Learned estimates of DFT results for possibly hypothetical materials

| compound | space group | theory | G-modulus [GPa] |
|---|---|---|---|
| Pd3Zn | I4/mmm | ML-DFT (r2SCAN) | 45.2 |